Learned estimates of DFT results for materials that may not exist.

At the ML-r2SCAN+rVV10 with HSE06 band edges level, F-43m GaSb(110) on Ibam SiSe2(100) shows a valence offset (film less substrate) of 1.87 eV.
At the ML-r2SCAN with hybrid band edges level, amorphous Zr0.6Y0.4O1.8 on 4H-SiC (remark: a learned potential made the glass; this method failed a lab check) shows an electron barrier of 0.27 eV.
According to ML-r²SCAN, tetragonal Cu2MgTiTe4 (I-42m) has a mean electron mass of 1.39 electron masses.
According to ML-r2SCAN+U, the (001) surface plane of monoclinic CuHfO3 (C2/m) has a surface energy of 0.69 J/m².
At the ML-r²SCAN level, rhombohedral Sc3NbN4 (R-3m) shows an energy of formation of -1.99 eV per atom.
According to ML-HSE, amorphous La54Si30Al16 oxide (remark: a learned potential made the glass) has a predicted gap with tail states of 5.50 eV.
At the ML model of the study of adsorption in HSE06 (starting from r2SCAN's structures) level, the (310) surface of RaCaPt4O12 (Pm-3m) shows an adsorption energy of O by HSE06 of 2.37 eV.
At the ML-r²SCAN level, a neutral nitrogen vacancy in monoclinic CsTaN2 (C2) (N-rich) shows a defect formation energy of 3.90 eV.
According to ML-r²SCAN, a-Si0.77Al0.14B0.09O1.371N0.343 (remark: a learned potential made the glass) has a static dielectric constant of 4.92.
At the ML-r2SCAN with HSE06 band edges level, Zr2Ga on an AlGaAs2 (001) substrate (remark: this method failed a lab check) shows an electron barrier of 0.77 eV.
According to ML-HSE, trigonal CaSrAu2P2 (P-3m1) has a predicted band gap of 0.00 eV.
According to an ML model of a dielectric-dependent hybrid + spin-orbit coupling, K0.5Ag0.5Ta0.75Nb0.25O3/PbSn0.5Ti0.5O3, coherently strained to (001)-oriented Ba0.5Sr0.5HfO3 (remark: this method failed a lab check) has a hole barrier from the first layer into the second of -0.38 eV.